Read every value below as a machine-learned estimate of what the stated method would give, not as a calculation or measurement. Some random noise has been added.

What does estimated HSE06 give for the interstitial trapping energy of Au at an interstitial site bound to the vacancy-dopant cluster SbV in Ge (remark: all defects neutral)? 4.1 eV.
For a system consisting of the defect in diamond cubic Si made by adding an interstitial Cu atom to the vacancy-dopant cluster Sn2V, the estimated HSE06 interstitial detachment energy (cost of moving the added interstitial far from the cluster, all species neutral) is 2.7 eV.
For reference, the estimated HSE06 binding energy (positive if they attract) (between neutral defects) for Ca on Ge's site next to Pt on Ge's site in diamond-cubic Ge (Fd-3m) is about 1.3 eV.
With estimated HSE06, the trapping energy (energy released when the neutral cluster binds one more neutral interstitial) for Hf at an interstitial site added to the dopant-decorated vacancy B4V in diamond cubic Si (Fd-3m) is about 5.17 eV.
When the Cl–Cr complex (Cl(i)–Cr(i)) in diamond cubic Si is treated with estimated HSE06, the binding energy of the complex (positive means attraction) for neutral defects is 0.6 eV.
For the dopant-decorated vacancy C2PV in Ge (germanium), estimated HSE06 gives the total complex binding energy (summed formation energies of the neutral constituents minus that of the neutral cluster) as 1.81 eV.
If you need the binding energy E_b for neutral pair from neutral constituents (energy released on pairing) for a nearest-neighbor In(Ge)–Au(Si) pair in zinc-blende Si0.5Ge0.5 (F-43m, atomically ordered alloy), estimated HSE06 gives about 0.8 eV.
The incremental interstitial binding energy for Ta at an interstitial site held at a complex of one vacancy and three Se on adjoining lattice sites in Si (remark: all defects neutral), according to estimated HSE06, is 1.8 eV.
The estimated HSE06 number for the binding energy (positive if they attract) (between neutral defects) of a pair made of a substitutional iron impurity at the silicon site and a substitutional lanthanum impurity at the germanium site in zinc-blende SiGe (alloy with ordered site occupancy) is 1.24 eV.
